Estimates from a network trained on simulations for known or invented materials

Calculations on Ba₃Co₄In₆Rh₂Sn₆ (P4mm) with ML-r²SCAN yield a shear modulus of 33.2 GPa.
With ML-r²SCAN, we obtain for a Cd₃Mn/amorphous Al₂O₃ stack (remark: a learned potential made the glass; this method failed a lab check) an effective work function of 3.86 eV.